Estimated by a model fitted to DFT

P63/mmc AuSn(0001) on P-3m1 CaMg2As2(0001) was studied in ML-r2SCAN+rVV10 (remark: this method failed a lab check: work of separation), where its work of separation equals 1.9 J/m². I-42m Ag2ZnSnS4(001) on Cmce Bi2TeO6(010) was studied in ML-r2SCAN+rVV10, where its work of separation equals 0.6 J/m².